According to ML-DFT (r2SCAN), ScMg₂SbO₆ (No. 148) (at 300 kelvin) has a lattice thermal conductivity κ_pure of isotopically pure material of 11.8 W/(m K).
At the ML-DFT (r2SCAN) level, a-Al₂₁B₂₇Co₄₉Sc₃ (remark: a learned potential made the glass) shows a formation energy per atom of -0.17 eV/atom.
At the ML-DFT (r2SCAN) level, a (110) slab of RhAl₂Ca₂ (No. 71) shows a workfunction of 2.68 eV.
At the ML-r2SCAN with HSE06 band edges level, the La_Ba defect in BaZn₂As₂O₈ (No. 14) (at the chemical potential limit most favorable to the defect) (remark: further charges may be stable) shows a formation energy with the Fermi level at midgap of 0.12 eV.
At the ML-DFT (r2SCAN) level, Pd₂Ga in contact with BeTe (001) shows an interface energy E_int of 0.95 J/m2.
At the ML-DFT (r2SCAN) level, the (221) surface of NaLiPdSe2 (Cmc21) shows a surface energy γ of 0.46 J/m2.
According to ML-hybrid DFT (HSE06), the In_Sn defect in SnIn₄Se₇ (No. 118) (remark: further charges may be stable) has a transition level ε(0/1-) measured from the VBM of 1.00 eV.
At the ML-hybrid DFT (HSE06) level, FrHBr2 (Cmcm) shows an electronic contribution to the dielectric constant of 2.72.